compound, symmetry, functional, remark, result
Cu(001) on TiO2(101) (anatase structure), -, ML-r²SCAN+rVV10, this method failed a lab check, work of separation 0.95 J/m^2
LaSc2GaS6, P21/m, ML-r2SCAN, -, hole effective mass 0.83 m₀